crystal	functional	remark	conduction band offset (second layer relative to the first layer) [eV]
La0.5Bi0.5InO3/SrZr0.75Ti0.25O3 heterojunction on KTaO3(001)	an ML model of a dielectric-dependent hybrid + spin-orbit coupling	this method failed a lab check	-0.29
KNbO3/BiAl0.25Y0.75O3 on LaInO3(001)	an ML model of a dielectric-dependent hybrid + spin-orbit coupling	this method failed a lab check	1.45
β-AlGaO3/β-Al0.75In0.5Ga0.75O3 heterojunction on β-AlIn0.25Ga0.75O3(−201)	an ML model of a dielectric-dependent hybrid + spin-orbit coupling	this method failed a lab check	-0.65
β-Ga2O3/β-Al0.75In0.5Ga0.75O3 heterojunction on β-In0.25Ga1.75O3(001)	an ML model of a dielectric-dependent hybrid + spin-orbit coupling	this method failed a lab check	0.15